{"compound": "V4ZnGe2Se", "space_group": "P-6m2", "method": "ML-HSE06", "estimated band gap [eV]": 0.00}
{"compound": "RbBeScSe3", "space_group": "Cmcm", "method": "ML-HSE06", "estimated band gap [eV]": 2.49}